Estimated by a model fitted to DFT

Crystal & Method & Remark & Ideal work of separation [J/m^2] \\
\hline
film of cubic NiSi2 (111) on cubic PrCd (111) & estimated r²SCAN+rVV10 & - & 2.38 \\
film of hexagonal LaGa2 (0001) on rhombohedral YI3 (0001) & estimated r²SCAN+rVV10 & this method failed a lab check: work of separation & 0.97 \\
film of cubic KCl (100) on tetragonal BiOI (001) & estimated r²SCAN+rVV10 & - & 0.18 \\
film of hexagonal NbN (10-12) on orthorhombic V3B4 (001) & estimated r²SCAN+rVV10 & - & 5.36 \\
film of cubic ZnS (110) on cubic TbNiSb (100) & estimated r²SCAN+rVV10 & - & 1.02 \\
film of tetragonal PaAs2 (001) on orthorhombic Cr3C (011) & estimated r²SCAN+rVV10 & - & 3.12 \\
film of tetragonal NbPd3 (112) on tetragonal In (001) & estimated r²SCAN+rVV10 & - & 2.48 \\
film of tetragonal WSi2 (001) on hexagonal CuS (0001) & estimated r²SCAN+rVV10 & - & 2.19 \\
Fm-3m Ir(111) on R-3m CaCN2(11-20) & estimated r²SCAN+rVV10 & this method failed a lab check: work of separation & 1.22 \\
film of tetragonal MoSi2 (001) on tetragonal Mo5Si3 (110) & estimated r²SCAN+rVV10 & - & 3.69 \\
film of hexagonal Dy (10-10) on HfO2 (010) [Pbca] & estimated r²SCAN+rVV10 & this method failed a lab check: work of separation & 2.42 \\
film of rhombohedral PdCoO2 (01-15) on SiO2 (001) [I-42d] & estimated r²SCAN+rVV10 & this method failed a lab check: work of separation & 1.9 \\
P4/mmm TaRu(111) on Pbam Ru5Si3(110) & estimated r²SCAN+rVV10 & - & 5.38 \\
Pbcn MgNb2O6(100) on Cm AlGa3N4(010) [wurtzite (11-20)] & estimated r²SCAN+rVV10 & - & 1.61 \\
film of cubic PdCu3 (100) on monoclinic TaSb2 (10-1) & estimated r²SCAN+rVV10 & - & 2.03 \\
Ni (111)–CaO (001) (rock salt structure) interface & estimated r²SCAN+rVV10 & this method failed a lab check: a work of adhesion's change between two substrates & 1.07 \\
film of hexagonal VP (10-10) on tetragonal Cs2HgO2 (001) & estimated r²SCAN+rVV10 & this method failed a lab check: work of separation & 0.36 \\
P63/mmc Zn(10-10) on I41/amd LuVO4(100) & estimated r²SCAN+rVV10 & this method failed a lab check: work of separation & 0.51 \\
film of trigonal HfS2 (0001) on cubic Rb2Te (111) & estimated r²SCAN+rVV10 & - & 0.29 \\
Fm-3m HoS(100) on P63/mcm Nb5N6(0001) & estimated r²SCAN+rVV10 & - & 1.64 \\
C2/c MgGeO3(110) on Pnma SrIn2O4(101) & estimated r²SCAN+rVV10 & - & 0.89 \\
Fm-3m Rh2P(100) on P4/mmm TiAlN2(110) [rock salt (100)] & estimated r²SCAN+rVV10 & - & 3.31 \\
Fd-3m LaRu2(100) on Amm2 BaTiO3(100) & estimated r²SCAN+rVV10 & this method failed a lab check: work of separation & 2.59 \\
Im-3m Nb(110) on Pnma LaCrO3(110) & estimated r²SCAN+rVV10 & this method failed a lab check: work of separation & 2.67 \\